# Surrogate-model predictions for known or invented materials (not first-principles results)

According to ML-r2SCAN+rVV10, BiIn₃₂P₃₁ (space group P4̄3m, #215) has a modulus of rigidity of 32.7 GPa.
At the ML-r2SCAN+U level, CrGaAsO₆ (space group P4₂nm, #102) shows an estimated band-gap energy of 0.36 eV.
According to ML-DFT-r2SCAN, In5Fe2Zn (space group I4/mcm) has a bare plasma frequency ωpl of 3.31 eV.
At the ML-r2SCAN+rVV10 level, MnAu₂(CP)₈·8H₂O (space group P1̄, #2) shows an estimated band-gap energy of 2.34 eV.
At the ML-DFT-r2SCAN level, Zn in the Ir matrix (T = 800 K) shows a segregation free energy at grain boundaries (ΔF_seg) of -0.30 eV.
According to ML-r2SCAN with HSE06 band edges, Pd on P's site in InSiP (space group P3m1) (in the growth that favours it most) (remark: further charges may be stable) has a ΔHf (EF = E_VBM + Eg/2) of 1.81 eV.
According to ML-DFT-r2SCAN, CoFeCrTaGe₄ (space group Pca2₁, #29) has a modulus of rigidity of 85 GPa.
At the ML-r2SCAN+rVV10 with HSE06 band edges level, ZnAl₂O₄(110) with a FeRh(110) overlayer (remark: this method failed a lab check) shows an n-type Schottky barrier of 2.67 eV.
According to ML-r2SCAN+rVV10, a film of Ga₂Se₃(010) on YB₁₂(110) (remark: this method failed a lab check) has a W_sep of 1.56 J m-2.
At the ML-r2SCAN with HSE06 band edges level, Mg substituting for Nd (Mg_Nd) in M-neodymium tantalate (remark: further charges may be stable; 4f levels left out) shows an acceptor level (-1/0) above Ev of 0.96 eV.
According to ML-DFT-r2SCAN, CuRu₆Zr₅ (space group Immm, #71) has a modulus of rigidity of 81 GPa.
According to ML-DFT-r2SCAN, the crystalline Ta₃MoN₄–a-ZrO₂ interface, with 7 O/nm² at the interface (remark: a learned potential made the glass; this method failed a lab check) has an effective work function (EWF) of 5.03 eV.
At the ML-r2SCAN+U level, WTaSr₂O₆ (space group Fm3̄m, #225) (evaluated at temperature T = 300 K) shows an isotopically pure κph of 6.7 W m-1 K-1.
According to ML-DFT-HSE06, SiAs₂O₂ (space group R3̄m, #166) has an estimated band-gap energy of 1.85 eV.
At the ML-r2SCAN+rVV10 level, the (331) facet of Ga₄Si₃As (space group P4̄3m, #215) shows a surface energy γ of 0.95 J m-2.
According to ML-HSE06 with spin-orbit coupling where it matters, averaged at 300 K, over all directions, Rb2Mg14GaSbTe15 (space group Pmm2) (carriers: holes) has an avg. mh* at the HSE06 level of 0.79 m_0.
At the ML-r2SCAN+rVV10 with HSE06 band edges level, LiH(100) with a TaN(101̄0) [P6̄m2] overlayer (remark: this method failed a lab check) shows an n-type Schottky barrier of 3.25 eV.
At the ML-DFT-r2SCAN level, a neutral monovacancy (V_Al) in Al (aluminum) (space group I4₁/amd, #141) (Al-rich chemical potentials) shows an energy of formation of 0.75 eV.
At the ML-DFT-r2SCAN level, Lu and In on each other's sites in InLuO₃ (space group R3̄, #148) (charge: 0) shows an antisite pair formation energy (nearby sites) of 0.35 eV.
At the ML-DFT-r2SCAN level, Mg₃SbP (space group P2₁/m, #11) (temperature: 300) shows a lattice contribution to the thermal conductivity at 300 K (directional average, single isotope per element, r2SCAN + BTE) of 1.84 W m-1 K-1.
According to ML-DFT-r2SCAN, NbPd2Hf (space group I-4m2) has an enthalpy of formation of -0.49 eV/atom.
According to ML-DFT-r2SCAN, the largely disordered LuZn–a-HfSiO₄ interface (remark: a learned potential made the glass) has an unrelaxed W_sep of 3.10 J m-2.
According to ML-r2SCAN+rVV10, the (011) facet of Al₂BaTe₄ (space group Cccm, #66) has a valence band maximum below the vacuum level of 5.80 eV.
According to ML-DFT-HSE06, VIr₂Ti₆Ca₇O₂₄ (space group P1, #1) has an enthalpy of formation of -2.87 eV/atom.